Compound, Space group, Functional, Debye temperature T_D [K]
LaLiS₂, P2₁/c, ML-DFT-r2SCAN, 335
La4Ti4SnTe5, Pnma, ML-r²SCAN+rVV10, 265